Surrogate-model predictions

compound, method, remark, result
Cu3Au(111) on BeAl2O4(100) (olivine structure), surrogate r2SCAN+rVV10, this method failed a lab check: a work of adhesion's change between two substrates, separation work 1.5 J m⁻²
cubic NaBr(110)/orthorhombic Rh₂S₃(001), surrogate r2SCAN+rVV10, -, ideal work of separation (W_sep) 0.6 J m⁻²